Estimated by a model fitted to DFT

When a defect pair of a missing C atom and a Zn-on-C substitution in 4H-carborundum is calculated with ML-estimated HSE06, the association energy (positive = bound) for (Zn_{C}–V_{C})[2-] formed from Zn_{C}[2-] + V_{C}[0] is 1.8 eV. We ran surrogate HSE06 on interstitial Ni next to interstitial O in diamond cubic Si [Fd-3m] and found that its association energy (positive = bound) for (Ni_{i}–O_{i})[0] formed from Ni_{i}[0] + O_{i}[0] is 0.36 eV.